Estimated by a model fitted to DFT

AlB2-type YSi₂(112̄0) on top of orthorhombic MgTe₂O₅(010); surrogate r2SCAN+rVV10 (remark: this method failed a lab check: work of separation); work of separation 0.9 J/m²
WC-type MoP(0001) on top of cubic Nb₃Sn(111); surrogate r2SCAN+rVV10; work of separation 4.4 J/m²
P4/mmm PdHg(110) on Fd-3m Si(100); surrogate r2SCAN+rVV10 (remark: this method failed a lab check: work of separation); work of separation 2.1 J/m²
C15 MgCu₂(110) on top of rhombohedral PtTe(0001); surrogate r2SCAN+rVV10; work of separation 1.6 J/m²
Sn(100)/MnP-type PdSi(111) interface; surrogate r2SCAN+rVV10 (remark: this method has passed no lab check, and failed one on pairs that react); work of separation 1.5 J/m²
β′-NbRu(101) on top of tetragonal NbAs(101); surrogate r2SCAN+rVV10; work of separation 3.8 J/m²
P6/mmm BaAg5(0001) on P63/mmc Ti2AlC(0001); surrogate r2SCAN+rVV10; work of separation 3.1 J/m²
cubic Ni₃Ge(100) on top of tetragonal CuAl₂(110); surrogate r2SCAN+rVV10; work of separation 4.9 J/m²
kagome CoSn(101̄0) on top of rhombohedral Ni₃C(011̄2); surrogate r2SCAN+rVV10; work of separation 3.3 J/m²
zinc-blende BeTe(100) on top of PbFCl-type NdOCl(001); surrogate r2SCAN+rVV10; work of separation 0.6 J/m²
orthorhombic V₂C(010) on top of hexagonal AlN(101̄0); surrogate r2SCAN+rVV10 (remark: this method failed a lab check: work of separation); work of separation 3.6 J/m²
hexagonal Ti₂AlC(0001) on top of hexagonal Ho(0001); surrogate r2SCAN+rVV10; work of separation 3.1 J/m²
hexagonal Zr(0001) on top of trigonal Ta₂C(011̄1); surrogate r2SCAN+rVV10; work of separation 4.4 J/m²
P-3m1 La2O2S(01-11) on Fm-3m RbF(100); surrogate r2SCAN+rVV10; work of separation 0.5 J/m²
tetragonal AlInP₂(100) [zincblende (110)] on top of defect chalcopyrite ZnAl₂Te₄(100); surrogate r2SCAN+rVV10; work of separation 0.2 J/m²
orthorhombic Si₂N₂O(110) on top of orthorhombic SrCaGe(001); surrogate r2SCAN+rVV10; work of separation 1.7 J/m²
orthorhombic Ni₂Ge(101) on top of cubic LuPd(110); surrogate r2SCAN+rVV10; work of separation 3 J/m²
orthorhombic PbO(100) on top of orthorhombic FeP₂(001); surrogate r2SCAN+rVV10; work of separation 0.8 J/m²
Zn(0001) on ZrC(001) (rock salt structure); surrogate r2SCAN+rVV10 (remark: this method has passed no lab check, and failed one on pairs that react); work of separation 1.8 J/m²
P-6m2 LiPd(10-11) on Pm-3m LuPd(111); surrogate r2SCAN+rVV10; work of separation 2.5 J/m²
I4/mmm TiAl3(101) on Cmc21 Rb2S3(110); surrogate r2SCAN+rVV10 (remark: this method failed a lab check: work of separation); work of separation 1.6 J/m²
R-3m PdCoO2(01-12) on F-43m BeS(110); surrogate r2SCAN+rVV10 (remark: this method failed a lab check: work of separation); work of separation 0.7 J/m²
monoclinic TiO(201̄) on top of stannite Cu₂CdSnTe₄(001); surrogate r2SCAN+rVV10 (remark: this method failed a lab check: work of separation); work of separation 1.8 J/m²
cubic NiAl(110) on top of cubic SrTiO₃(100); surrogate r2SCAN+rVV10 (remark: this method failed a lab check: work of separation); work of separation 1.4 J/m²